Surrogate-model predictions

According to ML-estimated r2SCAN+rVV10, P4132 Mo3Al2C(100) on I4/mcm Zr2Si(001) has a work of interfacial separation of 4.9 J m-2.

According to ML-estimated r2SCAN+rVV10, GaSb(110) [F-43m] grown on ZrSiO4(100) [I41/amd] has a work of interfacial separation of 0.7 J m-2.

According to ML-estimated r2SCAN+rVV10, Cr(100) [Im-3m] grown on SnO2(110) [P42/mnm] (remark: this method failed a lab check: work of separation) has a work of interfacial separation of 2.4 J m-2.

At the ML-estimated r2SCAN+rVV10 level, the Pb(111)/PbF2(110) interface (remark: this method failed a lab check: a work of adhesion's change between two substrates) shows a work of separation (WoS) of 0.3 J m-2.

According to ML-estimated r2SCAN+rVV10, Y(0001) on TiB(101) (FeB structure) (remark: this method has passed no lab check, and failed one on pairs that react) has a work of separation (WoS) of 3.3 J m-2.

At the ML-estimated r2SCAN+rVV10 level, WC(10-10) [P-6m2] grown on MnPt(101) [P4/mmm] shows a work of interfacial separation of 3.5 J m-2.

According to ML-estimated r2SCAN+rVV10, I-4 Ni3P(101) on I41/amd Sn(100) has a work of interfacial separation of 2.3 J m-2.

According to ML-estimated r2SCAN+rVV10, the NiAl(110)/MoN(0001) interface (remark: this method has passed no lab check, and failed one on pairs that react) has a work of separation (WoS) of 2.9 J m-2.

According to ML-estimated r2SCAN+rVV10, Pm-3m AuZn(110) on Pm-3m LiTl(110) has a work of interfacial separation of 1.6 J m-2.

According to ML-estimated r2SCAN+rVV10, Pnma TcP3(100) on R-3m B6As(0001) has a work of interfacial separation of 3.9 J m-2.

At the ML-estimated r2SCAN+rVV10 level, Mg2Ge(111) [Fm-3m] grown on GaAs(110) [F-43m] shows a work of interfacial separation of 0.7 J m-2.

According to ML-estimated r2SCAN+rVV10, ScGe2(001) [Cmcm] grown on Si(100) [Fd-3m] (remark: this method failed a lab check: work of separation) has a work of interfacial separation of 1.9 J m-2.